Estimated by a model fitted to DFT

Compound & Method & Remark & Work per unit area to separate the interface into two free surfaces [J/m2] \\
\hline
Fd-3m TiW(110) [bcc (110)] on Ibam Ba2ZnAs2(010) & estimated r²SCAN+rVV10 & this method failed a lab check: work of separation & 1.4 \\